Machine-learning estimates, not calculations

[ML-estimated r²SCAN+rVV10] orthorhombic InGaN2(100) [wurtzite (11-20)] on a cubic SiGe(110) substrate: work of separation = 2.08 J/m²
[ML-estimated r²SCAN+rVV10] tetragonal molybdenum disilicide (110) on an orthorhombic copper monotelluride (001) substrate: work of separation = 1.08 J/m²